Machine-learning estimates for real and hypothetical materials (not simulated directly).

| crystal | method | result |
|---|---|---|
| film of pyrite-type RuSe$_2$(100) on orthorhombic SrBi$_2$Ta$_2$O$_9$(100) | ML-r²SCAN+rVV10 with HSE06 band edges | band offset VBM(RuSe$_2$) − VBM(SrBi$_2$Ta$_2$O$_9$) 1.8 eV |
| film of cubic NaCl(100) on cubic LaAlO$_3$(100) | ML-r²SCAN+rVV10 with HSE06 band edges | band offset VBM(NaCl) − VBM(LaAlO$_3$) -0.6 eV |